ML-HSE gives CaH2 in Imm2 an electronic polarisability of 4.27 Å³ per formula unit.
ML-r²SCAN predicts that ZnNi4O5 in I-4 has an electronic polarisability of 14.9 Å³ per formula unit.
ML-HSE gives SrCaTeWO8 in P2/c an electronic polarisability of 16.6 Å³ per formula unit.
ML-r²SCAN gives Mg5CdSe6 in C2/m an electronic polarisability of 38.1 Å³ per formula unit.
ML-HSE gives Ag2Co3F8 in C2/m an electronic polarisability of 14.4 Å³ per formula unit.
ML-HSE gives CuNiV4O12 in C2 an electronic polarisability of 28.6 Å³ per formula unit.
ML-HSE predicts that Ba2ScAlS5 in Cmc21 has an electronic polarisability of 30.2 Å³ per formula unit.
ML-HSE gives MgB2C2 in Cmce an electronic polarisability of 8.3 Å³ per formula unit.
ML-HSE predicts that BaCa4MgS8 in C2/m has an electronic polarisability of 43.8 Å³ per formula unit.
ML-HSE predicts that LiBiMn2O4 in P4/nmm has an electronic polarisability of 14.5 Å³ per formula unit.
ML-r2SCAN and r2SCAN+rVV10 gives Y4Mg3Cd3S9 in Pnnm an electronic polarisability of 56.0 Å³ per formula unit.
ML-HSE gives YPdAsO6 in P312 an electronic polarisability of 13.8 Å³ per formula unit.